Rough figures, taken from calculations and perturbed at random.

Going by approximate DFT (r2SCAN), the unrelaxed work of separation for the a-Al2O3–crystalline Ti3HfN4 interface, with 2 interfacial O atoms per nm² (remark: a learned potential made the glass) should be 2.66 J/m².
Our approximate DFT (r2SCAN) estimate of the unrelaxed work of separation for crystalline PdRu on amorphous HfSiO4 (remark: a learned potential made the glass) is 1.4 J/m².
Using approximate r2SCAN+rVV10, we find that the unrelaxed work of separation for NiSi2 (110)/1L-MoSSe (S side down) is 0.08 J/m².
For the unrelaxed work of separation for largely disordered LuY on amorphous ZrO2 (remark: a learned potential made the glass), the approximate DFT (r2SCAN) value is 5.52 J/m².
